Estimates for ideal, clean interfaces

Calculations on SrMg2Bi2(0001) covered by Ca2PI(0001) with ML-r2SCAN+rVV10 yield a work of separation of 0.2 J/m².
Calculations on VTc(111) covered by TaSi2(0001) with ML-r2SCAN+rVV10 yield a work of separation of 4.8 J/m².
Calculations on AgAlS2(101) covered by Zr3AlN(021) with ML-r2SCAN+rVV10 (remark: this method failed a lab check: work of separation) yield a work of separation of 2.5 J/m².
With ML-r2SCAN+rVV10, we obtain for NbRh3(100) covered by TiO(201) a work of separation of 3.6 J/m².
With ML-r2SCAN+rVV10, we obtain for HfS2(0001) covered by Cu2GeS3(010) a work of separation of 0.2 J/m².
With ML-r2SCAN+rVV10, we obtain for tetragonal GeO2(101) covered by Au2O3(010) a work of separation of 1.3 J/m².
With ML-r2SCAN+rVV10, we obtain for the Na(110)/4H-type SiC(11−20) interface (remark: this method failed its lab check) a work of separation of 1.2 J/m².
With ML-r2SCAN+rVV10, we obtain for Ag3AsSe3(11-20) covered by LaRh(010) (remark: this method failed a lab check: work of separation) a work of separation of 2 J/m².
Calculations on Pnma Fe3C(110) on Fm-3m Ac(111) with ML-r2SCAN+rVV10 yield a work of separation of 2.5 J/m².
With ML-r2SCAN+rVV10, we obtain for SrF2(111) covered by MgCu2(100) (remark: this method failed a lab check: work of separation) a work of separation of 0.7 J/m².
With ML-r2SCAN+rVV10, we obtain for InPO4(010) covered by LuPd(100) (remark: this method failed a lab check: work of separation) a work of separation of 3.3 J/m².
With ML-r2SCAN+rVV10, we obtain for cubic CdSe(110) covered by Cu2O(110) a work of separation of 1.2 J/m².
Calculations on TiTe2(0001) covered by NbIr(100) with ML-r2SCAN+rVV10 yield a work of separation of 2 J/m².
Calculations on LaMg2(100) covered by Mo2N(101) with ML-r2SCAN+rVV10 yield a work of separation of 3.4 J/m².
With ML-r2SCAN+rVV10, we obtain for KNbO3(100) covered by PbS(100) a work of separation of 0.3 J/m².
With ML-r2SCAN+rVV10, we obtain for Pt(110) covered by TaNi3(010) a work of separation of 5.3 J/m².
Calculations on V(110) covered by hexagonal La(0001) with ML-r2SCAN+rVV10 yield a work of separation of 2.9 J/m².
With ML-r2SCAN+rVV10, we obtain for ZnSe2(100) covered by hexagonal NbN(10-10) (remark: this method failed a lab check: work of separation) a work of separation of 0.4 J/m².
With ML-r2SCAN+rVV10, we obtain for SrGa2Te4(010) covered by NiSb(0001) (remark: this method failed a lab check: work of separation) a work of separation of 1 J/m².
With ML-r2SCAN+rVV10, we obtain for LiF(100) covered by InAs(110) a work of separation of 0.2 J/m².
Calculations on ScN(100) covered by AuZn(110) with ML-r2SCAN+rVV10 (remark: this method failed a lab check: work of separation) yield a work of separation of 1.2 J/m².
With ML-r2SCAN+rVV10, we obtain for ZrTe(10-10) covered by ScTe(10-11) a work of separation of 0.7 J/m².
Calculations on CuGaSe2(110) covered by NaErS2(10-14) with ML-r2SCAN+rVV10 yield a work of separation of 0.6 J/m².
With ML-r2SCAN+rVV10, we obtain for the Li(110)/PdSi(111) interface (remark: this method has passed no lab check, and failed one on pairs that react) a work of separation of 2.3 J/m².
Calculations on ZrPtGe(100) covered by hexagonal Co(10-10) with ML-r2SCAN+rVV10 yield a work of separation of 4 J/m².
Calculations on Pnma Ni2Ge(100) on P3121 GeO2(10-11) with ML-r2SCAN+rVV10 (remark: this method failed a lab check: work of separation) yield a work of separation of 1.5 J/m².
Calculations on P21/m Ta2Se3(10-1) on Pmn21 Ag3AsS4(110) with ML-r2SCAN+rVV10 (remark: this method failed a lab check: work of separation) yield a work of separation of 0.5 J/m².
With ML-r2SCAN+rVV10, we obtain for ZrW2(110) covered by Pt5Se4(001) a work of separation of 3.6 J/m².
With ML-r2SCAN+rVV10, we obtain for MoP(0001) covered by TiAl3(001) a work of separation of 5 J/m².
Calculations on LaYO3(100) covered by Pt(110) with ML-r2SCAN+rVV10 (remark: this method failed a lab check: work of separation) yield a work of separation of 1.9 J/m².
With ML-r2SCAN+rVV10, we obtain for Hf(0001) covered by YB12(111) a work of separation of 7.9 J/m².
With ML-r2SCAN+rVV10, we obtain for LiCoO2(10-14) covered by Si(110) a work of separation of 1.7 J/m².